# Surrogate-model predictions for possibly hypothetical materials (not first-principles results)

When VO(AsO4) [P2/c] is calculated with ML-r²SCAN+rVV10, the effective hole mass is 4.3 m₀.